Within ML-r2SCAN+rVV10, fcc copper(100) on top of hexagonal Al5C3N(0001) (remark: this method failed a lab check) is found to have a work of separation of 1.4 J/m². Within ML-r2SCAN with HSE06 band edges, Gd on Na's site in NaBiTiO4 (P21/c) (remark: further charges may be stable; 4f levels left out) is found to have a charge-state transition level (+1/0) referenced to the VBM of 3.5 eV. Within ML-r2SCAN+rVV10, Fe(110) on LaScO3(100) (orthorhombic perovskite structure) (remark: this method failed a lab check) is found to have a work of separation of 1.8 J/m². Within ML-HSE06 + SOC, the Cd0.375Mg0.625S0.9375Te0.0625/In0.5Al0.5As heterojunction on a (110) AlP substrate (remark: this method failed a lab check) is found to have a barrier height for electrons going from Cd0.375Mg0.625S0.9375Te0.0625 to In0.5Al0.5As of 0.0 eV. Within ML-r²SCAN, monoclinic Sr4Be2GeSi3O14 (#8) is found to have a shear modulus μ of 54 GPa. Within ML-r²SCAN, monoclinic BaSr2(O2)3 (#12) is found to have an isotopically pure average lattice thermal conductivity at 300 K (r2SCAN, BTE) of 2.7 W m⁻¹ K⁻¹. trigonal Zr8PoO8Se7 (#145) was studied in ML-HSE06, where its estimated band-gap energy equals 1.8 eV. Within an ML model of a learned potential, 66TeO2-30TiO2-4MgO glass (mol%) is found to have a mass density (ρ) of 4.5 g/cm³. Within ML-r2SCAN+U, the (10-1) perovskite Mn2FeSbO6 surface (from the bulk band edges) is found to have an E_vac − E_VBM of 5.8 eV. Within ML-r2SCAN+rVV10, 2L-NiCl3 (remark: this method failed a lab check) is found to have a work of separation of 0.23 J/m². the (211) orthorhombic NbReCo surface (#74) was studied in ML-r²SCAN, where its work function equals 4.5 eV. Within ML-r²SCAN, tetragonal Fe8Co2Sn3Ge3 (#139) is found to have an estimated band-gap energy of 0.0 eV. Within ML-r²SCAN, trigonal La3TaNb2Cd3O15 (#163) is found to have an E_f of -2.9 eV per atom. hexagonal SrPd5(10-10) on a hexagonal zinc oxide (10-10) substrate was studied in ML-r2SCAN+rVV10 with HSE06 band edges (remark: this method failed a lab check), where its barrier height ΦBn equals 0.2 eV. Within ML-r²SCAN, Ti20Si7PbN32 (Amm2) is found to have an E_f of -1.6 eV per atom. tetragonal ZrTi2Si (#139) was studied in ML-r²SCAN, where its ħω_p equals 3.2 eV. Within ML-HSE06, Au-site Zr (Zr_Au) in cubic Au3NbTe4 (#215) (remark: further charges may be stable) is found to have a charge-state transition level (+1/0) referenced to the VBM of 0.8 eV. Within ML-r2SCAN+rVV10 with HSE06 band edges, a film of zinc(0001) on ZrO2-terminated cubic perovskite-type barium zirconate (001) is found to have a barrier height ΦBn of 1.6 eV. Within ML-r2SCAN+rVV10 with HSE06 band edges, Mg on Tm's site in CsTmMgSe3 (Cmcm) (in the growth that favours it most) (remark: further charges may be stable) is found to have a defect formation enthalpy with the Fermi energy at midgap of -0.1 eV. Within ML-GW (G0W0 from r2SCAN), hexagonal dilithium peroxide (#189) is found to have an estimated band-gap energy of 6.4 eV. Within ML-r2SCAN+rVV10 with HSE06 band edges, a film of osmium(0001) on spinel-type zinc aluminate (001) is found to have a barrier height ΦBn of 2.9 eV. Within ML-HSE06, trigonal ScAl2PSe4 (#164) is found to have an estimated band-gap energy of 1.4 eV. Within ML-HSE06, Sr2AgZn (Amm2) is found to have an estimated band-gap energy of 0.0 eV. Mn10Si2Ge3O30 (P4mm) was studied in ML-r2SCAN+rVV10, where its E_f equals -2.1 eV per atom. Within ML-r²SCAN, the (010) orthorhombic FRu7N surface (#38) is found to have a work function of 4.4 eV. In2Ni3Te6Rh (P-3m1) was studied in ML-r²SCAN, where its bulk modulus equals 57 GPa. the (112) tetragonal dicobalt silicide surface (#140) was studied in ML-r²SCAN, where its work function equals 4.5 eV. 98SiO2-2MgO glass (mol%) was studied in ML-r²SCAN (remark: a learned potential made the glass), where its form. energy equals -2.9 eV per atom. Within ML-r2SCAN+rVV10, the (111) cubic Lu2IrAg surface (#225) is found to have a work function of 3.3 eV. The (001) surface of TeO3 (P4/ncc) was studied in ML-r2SCAN+U, where its E_vac − E_VBM equals 8.2 eV. Bi4SeO5 (C2/m) was studied in ML-r2SCAN+rVV10, where its average electron effective mass equals 0.3 mₑ. Within ML-r2SCAN+rVV10, Pm-3m CsCl(110) on I41/amd HfSiO4(101) (remark: this method failed a lab check) is found to have a work of separation of 0.9 J/m².